# ML estimates for materials that may not exist (not simulated directly)

HoCr6Ge6 in Amm2 was studied in ML-DFT-r2SCAN, where its Drude plasma energy (maximum over directions) equals 1.87 eV.
Ru2MnGe in P4/mmm, no. 123 was studied in ML-DFT-r2SCAN, where its Drude plasma energy (maximum over directions) equals 4.29 eV.